formula & space group & method & static dielectric constant ε$_{0}$ \\
\hline
orthorhombic Na$_{2}$Ge$_{2}$O$_{5}$ & Pbcn & ML-DFT (r2SCAN) & 6.13 \\
CsAlS2 & R-3m & ML-r²SCAN and r²SCAN+rVV10 & 9.9 \\
orthorhombic ZrCaO$_{3}$ & Pnma & ML-r²SCAN0 & 32.1 \\
SrSc2F8 & C2/m & ML-DFT (r2SCAN) & 12.7 \\
monoclinic CrCsP$_{2}$S$_{7}$ & C2 & ML-r²SCAN and HSE06 & 7.7 \\
monoclinic NiCoV$_{4}$K$_{2}$O$_{13}$ & Pc & ML-r²SCAN+U and HSE06 & 8.8 \\
NaBeNb3O14 & P-1 & ML-r²SCANh & 11.9 \\
tetragonal Zn$_{2}$LiK$_{2}$F$_{7}$ & P$\bar{4}$2$_{1}$m & ML-DFT (r2SCAN) & 7.4 \\